Output of a DFT surrogate for materials that may not exist

When tetragonal NiCu3V2Al2 in #81 is calculated with ML-r2SCAN, the universal anisotropy index is 3.